Surrogate-model predictions

α-Al2O3 [R-3c], K on Al's site next to Si on Al's site | ML-estimated HSE (remark: shallow levels aren't counted) | (+1/+2) thermodynamic transition level above the valence band edge 0.43 eV
cassiterite (SnO<sub>2</sub>), (Zn<sub>Sn</sub> + F<sub>i</sub>) complex | ML-HSE (remark: shallow levels aren't counted) | (0/+1) thermodynamic transition level above the valence band edge 0.42 eV
rhombohedral LaAlO<sub>3</sub>, (Ga<sub>Al</sub> + Zn<sub>Al</sub>) complex | ML-estimated HSE (remark: shallow levels aren't counted) | (+1/+2) thermodynamic transition level above the valence band edge 0.16 eV
β-Ga<sub>2</sub>O<sub>3</sub> [C2/m], (P<sub>O</sub> + Sn<sub>Ga</sub>) complex | estimated HSE (remark: shallow levels aren't counted) | (+2/+4) thermodynamic transition level above the valence band edge 1.35 eV
AlN, (Fe<sub>Al</sub> + N<sub>i</sub>) complex | ML-estimated HSE (remark: shallow levels aren't counted) | (-2/-1) thermodynamic transition level above the valence band edge 4.07 eV
bixbyite In<sub>2</sub>O<sub>3</sub> [Ia-3], (Se<sub>O</sub> + Be<sub>i</sub>) complex | ML-estimated HSE (remark: shallow levels aren't counted) | (+2/+4) thermodynamic transition level above the valence band edge 0.75 eV
InGaZnO<sub>4</sub> [P2/m], (P<sub>Zn</sub> + Zn<sub>Ga</sub>) complex, ordered alloy structure | ML-HSE (remark: shallow levels aren't counted) | (0/+2) thermodynamic transition level above the valence band edge 2.62 eV
baddeleyite (ZrO<sub>2</sub>), (P<sub>O</sub> + Si<sub>Zr</sub>) complex | ML-HSE (remark: shallow levels aren't counted) | (+5/+7) thermodynamic transition level above the valence band edge 1.23 eV
baddeleyite-type HfO<sub>2</sub>, (P<sub>Hf</sub> + Y<sub>Hf</sub>) complex | ML-predicted HSE (remark: shallow levels aren't counted) | (+1/+2) thermodynamic transition level above the valence band edge 0.23 eV
Si, (C<sub>i</sub> + Cu<sub>i</sub>) complex | estimated HSE (remark: shallow levels aren't counted) | (0/+1) thermodynamic transition level above the valence band edge 0.45 eV
GaN, (C<sub>N</sub> + Y<sub>Ga</sub>) complex | ML-HSE (remark: shallow levels aren't counted) | (0/+3) thermodynamic transition level above the valence band edge 0.31 eV
HfSiO4 [I41/amd], Mg on Si's site next to interstitial N | ML-predicted HSE (remark: shallow levels aren't counted) | (-2/-1) thermodynamic transition level above the valence band edge 3.84 eV
3C-SiC [F-43m], (F<sub>Si</sub> + Ti<sub>C</sub>) complex | ML-predicted HSE (remark: shallow levels aren't counted) | (+2/+3) thermodynamic transition level above the valence band edge 0.23 eV
cubic CaF<sub>2</sub>, (Si<sub>Ca</sub> + F<sub>i</sub>) complex | estimated HSE (remark: shallow levels aren't counted) | (+1/+2) thermodynamic transition level above the valence band edge 0.71 eV
cubic Sc<sub>2</sub>O<sub>3</sub> [Ia-3], (C<sub>O</sub> + Be<sub>i</sub>) complex | ML-predicted HSE (remark: shallow levels aren't counted) | (-2/0) thermodynamic transition level above the valence band edge 5.66 eV
BN [F-43m], C on B's site next to Zn on B's site | surrogate HSE (remark: shallow levels aren't counted) | (-2/0) thermodynamic transition level above the valence band edge 5.59 eV
zinc-blende GaAs [F-43m], F on As's site next to Zn on Ga's site | ML-predicted HSE (remark: shallow levels aren't counted) | (-1/+1) thermodynamic transition level above the valence band edge 1.06 eV
2H-WS<sub>2</sub>, (Y<sub>W</sub> + N<sub>i</sub>) complex | ML-predicted HSE (remark: shallow levels aren't counted) | acceptor ionization energy (-1/0) 0.57 eV
rutile GeO2 [P42/mnm], Mn on Ge's site next to interstitial F | estimated HSE (remark: shallow levels aren't counted) | (+1/+2) thermodynamic transition level above the valence band edge 0.02 eV
diamond (C), (Se<sub>C</sub> + Mn<sub>i</sub>) complex | surrogate HSE (remark: shallow levels aren't counted) | (+3/+4) thermodynamic transition level above the valence band edge 0.4 eV
GaP, (F<sub>P</sub> + O<sub>i</sub>) complex | estimated HSE (remark: shallow levels aren't counted) | (-2/0) thermodynamic transition level above the valence band edge 2.01 eV
β-Si<sub>3</sub>N<sub>4</sub>, (P<sub>N</sub> + Ti<sub>Si</sub>) complex | surrogate HSE (remark: shallow levels aren't counted) | (-2/-1) thermodynamic transition level above the valence band edge 5.01 eV
HfZrO4 [Pc], La on Zr's site next to Na on Hf's site, an ordered alloy | surrogate HSE (remark: shallow levels aren't counted) | acceptor ionization energy (-1/0) 1.06 eV
wurtzite BeO, (Cd<sub>Be</sub> + Nb<sub>Be</sub>) complex | ML-estimated HSE (remark: shallow levels aren't counted) | (0/+1) thermodynamic transition level above the valence band edge 6.48 eV